Estimates, from a fitted model

Columns: ML-estimated elastic constant C44 [GPa]; ML-estimated bulk modulus [GPa]; ML-estimated room-temperature thermal conductivity [W/(m K)]; ML-estimated volume per atom [Å^3]
PrK 6.9 9.5 18.0 52.9
Ti0.6Fe0.4B1.97 180 243 38.2 8.20
NbBrCr 23 58 5.6 19.05
HfZn3Se5 24 43.6 1.69 23.4
Te0.8Ag0.2 15 38.1 6.5 29.6
Li3NiCr2O8 41 70 2.87 11.15
Ta0.84Zr0.16 59 172 23.6 18.96
Cr0.98V0.02 100 154 37.5 11.98